Estimated by a model fitted to DFT

{"compound": "beta-Si3N4", "space_group": "P63/m", "system": "Ge on Si's site next to interstitial Na", "method": "surrogate HSE06", "binding energy (attraction positive) for Ge_Si(-2) + Na_i(-1) → Ge_Si–Na_i(-3) [eV]": 0.23}
{"compound": "hafnon (HfSiO4)", "system": "vacancy on the Hf sublattice as a nearest neighbour of a vacant Hf site", "method": "ML-predicted HSE06", "charge-neutral pair binding energy [eV]": 1.8}